Task: estimate the ML-r²SCAN+rVV10 result for Ag3TaO2Te2 (space group Cmm2).
Answer: maximum phonon gap width Δω_max 238 cm^-1

Task: estimate the ML-DFT (r2SCAN) result for Ba₉Y₂Si₆O₂₄ (space group #148).
Answer: maximum phonon gap width Δω_max 233 cm^-1